Estimated by a model fitted to DFT

estimated r2SCAN+rVV10 gives SiGe(110) [F-43m]/HgCdO2(11-1) [C2/m] a work of separation of 1.79 J/m².
estimated r2SCAN+rVV10 gives SrAg5(0001) [P6/mmm]/CuAl2(211) [I4/mcm] a work of separation of 2.08 J/m².
estimated r2SCAN+rVV10 predicts that I41/amd Sn(110) on C2/m As2Te3(100) (remark: this method failed a lab check: work of separation) has a work of separation of 0.41 J/m².
estimated r2SCAN+rVV10 predicts that ZrSi2(010) [Cmcm]/Ba3As2O8(01-12) [R-3m] (remark: this method failed a lab check: work of separation) has a work of separation of 1.13 J/m².
estimated r2SCAN+rVV10 predicts that Pm-3m ScRh3(100) on Fm-3m Co2MnGa(100) has a work of separation of 6.06 J/m².
estimated r2SCAN+rVV10 predicts that the Ga(010)/NiSi(111) interface (remark: this method has passed no lab check, and failed one on pairs that react) has a work of separation of 2.37 J/m².
estimated r2SCAN+rVV10 predicts that Ca3WO6(001) [P21/c]/ZnS(110) [F-43m] has a work of separation of 1.18 J/m².
estimated r2SCAN+rVV10 gives ScSe(100) [Fm-3m]/YIr2(111) [Fd-3m] a work of separation of 2.32 J/m².
estimated r2SCAN+rVV10 predicts that Nb5B6(010) [Cmmm]/CuS(0001) [P63/mmc] has a work of separation of 3.8 J/m².
estimated r2SCAN+rVV10 gives NiMnSb(100) [F-43m]/MgAl2O4(100) [Fd-3m] (remark: this method failed a lab check: work of separation) a work of separation of 2.25 J/m².
estimated r2SCAN+rVV10 predicts that R-3m Y2C(0001) on Fm-3m DyH2(111) has a work of separation of 1.78 J/m².
estimated r2SCAN+rVV10 predicts that the Au(001)/Si2N2O(110) interface (remark: this method failed its lab check) has a work of separation of 1.28 J/m².
estimated r2SCAN+rVV10 predicts that Th(111) [Fm-3m]/PbS(100) [Fm-3m] (remark: this method failed a lab check: work of separation) has a work of separation of 2.05 J/m².
estimated r2SCAN+rVV10 predicts that the Al(001)/ZrN(110) interface (remark: this method has passed no lab check, and failed one on pairs that react) has a work of separation of 2.98 J/m².
estimated r2SCAN+rVV10 predicts that SrNb4O6(001) [P4/mmm]/Ag(100) [Fm-3m] has a work of separation of 1.16 J/m².
estimated r2SCAN+rVV10 gives ZnSnF6(01-12) [R-3]/4H SiC(11-20) a work of separation of 2.77 J/m².
estimated r2SCAN+rVV10 predicts that NbB2(0001) [P6/mmm]/Fe3C(010) [Pnma] has a work of separation of 5.27 J/m².
estimated r2SCAN+rVV10 gives CrSb(10-10) [P63/mmc]/B(11-20) [R-3m] (remark: this method failed a lab check: work of separation) a work of separation of 1.85 J/m².
estimated r2SCAN+rVV10 gives InBi(001) [P4/nmm]/TbAsO4(110) [I41/amd] (remark: this method failed a lab check: work of separation) a work of separation of 0.34 J/m².
estimated r2SCAN+rVV10 gives CdS(10-10) [P63mc]/InSiTe3(0001) [P-31m] a work of separation of 0.36 J/m².
estimated r2SCAN+rVV10 predicts that Cu2O(111) [Pn-3m]/ZrSiO4(100) [I41/amd] has a work of separation of 0.98 J/m².
estimated r2SCAN+rVV10 gives the Na(110)/Sr-terminated SrZrO3(010) interface (remark: this method failed a lab check: a work of adhesion's change between two substrates) a work of separation of 0.51 J/m².
estimated r2SCAN+rVV10 gives Na(100) [Im-3m]/TaSi2(0001) [P6422] a work of separation of 1.05 J/m².
estimated r2SCAN+rVV10 predicts that TmMg(100) [Pm-3m]/Ti3AlC(100) [Pm-3m] has a work of separation of 2.64 J/m².